crystal  space group  functional  room-temperature resistivity [μΩ-cm]
Ti3CAsN  P-3m1, #164  ML-r²SCAN  40.8